# Machine-learning estimates for real and hypothetical materials (not calculations)

With an ML model of an optimally tuned hybrid, we obtain for orthorhombic AlTlO$_2$ in Pna2$_1$ an estimated band gap of 4.19 eV.
With ML-DFT-r2SCAN, we obtain for orthorhombic TaAlCa$_2$O$_6$ in Cmc2$_1$ an estimated band gap of 4.53 eV.
With ML-HSEsol, we obtain for GeSbO5 in P-1 a formation energy of -1.36 eV/atom.
Calculations on a neutral strontium vacancy defect in orthorhombic InIr$_6$Sr$_2$ in Cmcm (at the Sr-rich extreme) with ML-DFT-r2SCAN yield a formation energy of 3.50 eV.
With ML-r²SCAN+rVV10, we obtain for the tetragonal BiBa$_4$AsS(101) surface in I4mm a surface energy of 0.55 J/m2.
With ML-r²SCAN+rVV10 with HSE06 band edges, we obtain for Fm$\bar{3}$m YN(100) on a C2/m Ga$_2$O$_3$(100) substrate a valence offset (film less substrate) of 3.13 eV.
Calculations on P4$_2$/nmc ZrO$_2$(001) with a C2/m CoGe(001) overlayer with ML-r²SCAN+rVV10 with HSE06 band edges (remark: this method failed a lab check) yield an electron barrier of 1.34 eV.
With ML-r²SCAN+rVV10, we obtain for amorphous B58Al24Na18 oxide (remark: a learned potential made the glass) a formation energy of -2.69 eV/atom.
Calculations on PdAs2 on GaSb(110) with ML-r²SCAN with HSE06 band edges (remark: this method failed a lab check) yield an electron barrier of 0.45 eV.
Calculations on monoclinic Cu$_7$PbCa$_8$F$_{32}$ in P2 with ML-r²SCAN+U yield a mean electron effective mass of 25.5 m_e.
With ML-r²SCAN+rVV10, we obtain for the (001) surface of Nb5Ir in C2/m a surface energy of 2.97 J/m2.
Calculations on the (100) surface of YMnZn11 in C2/m with ML-DFT-r2SCAN yield a work function of 4.23 eV.
Calculations on the cubic Cr$_2$WV(311) surface in Fm$\bar{3}$m with ML-DFT-r2SCAN yield a surface energy of 3.24 J/m2.
With ML-DFT-r2SCAN, we obtain for tetragonal ordered Hf$_{0.5}$Ti$_{2.5}$In$_2$ in P4/mmm a formation energy of -0.22 eV/atom.
Calculations on amorphous Si4Ge6Sb8Te49S33 with an ML model of a learned potential yield a density of 4.53 g/cm³.
Calculations on KRb₂P₂Cl₉ in P321 with ML-r²SCAN+rVV10 yield a formation energy of -1.47 eV/atom.
Calculations on monoclinic Hg$_2$AgBSe$_4$ in Pm with ML-DFT-HSE06 yield an estimated band gap of 0.56 eV.
With ML-DFT-r2SCAN, we obtain for Y7Pd3 in P63mc a plasma frequency of 1.50 eV.
With ML-DFT-r2SCAN, we obtain for orthorhombic CoCaSr in Pnma an estimated band gap of 0.00 eV.
With ML-HSE06 + spin-orbit coupling, we obtain for the interface of Ga$_{0.3125}$In$_{0.6875}$As with MgS$_{0.0625}$Se$_{0.4375}$Te$_{0.5}$, (001) orientation, at the in-plane lattice constant of InP (remark: this method failed a lab check) a hole barrier from the first layer into the second of 0.86 eV.
Calculations on an Ir(111) contact to single-layer antimonene with ML-r²SCAN+rVV10 with HSE06 band edges (remark: this method failed a lab check) yield an electron barrier of 0.98 eV.
With ML-r²SCAN with HSE06 band edges, we obtain for the Ta$_5$Si$_3$/AlN(10$\bar{1}$0) contact (remark: this method failed a lab check) an electron barrier of 2.50 eV.
With ML-DFT-HSE06, we obtain for a silver interstitial in rhombohedral InAgO$_2$ in R$\bar{3}$m (remark: further charges may be stable) a transition level above valence band (+1/0) of 1.55 eV.
With ML-DFT-r2SCAN, we obtain for orthorhombic Cu$_2$Au$_2$Sc in Fddd an estimated band gap of 0.00 eV.